Properties predicted by machine learning for possibly hypothetical materials.

Ga$_{2}$Sn$_{2}$O$_{7}$ in C2/c, carriers: electrons by ML-HSE06 with spin-orbit coupling where it matters, over all directions => CBM effective mass 0.29 mₑ